{"compound": "LiIrTeO₆", "space_group": "P3̄1c, #163", "method": "ML-r2SCAN", "estimated gap slope with log volume [eV]": 0.8}
{"compound": "SrNiOTe", "space_group": "P2₁/m, #11", "method": "ML-r2SCAN", "estimated gap slope with log volume [eV]": 1.1}